Machine-learning estimates for materials that may not exist

ML-r2SCAN + SOC predicts that Cs2TeSe3 (P21/c) has a valence spin splitting of 0.00 meV.

ML-r²SCAN gives GeNi₉Ti₂ (P4/mmm, no. 123) an absorption of a small sphere in water (700 to 1350 nm) of 2.14 μm²/μm³.